Estimated by a model fitted to DFT

Formula; Functional; Remark; Work of interfacial separation [J m⁻²]
hexagonal NdGa2 (10-11) grown on rhombohedral Sb2Te3 (0001); surrogate r²SCAN+rVV10; this method failed a lab check: work of separation; 0.88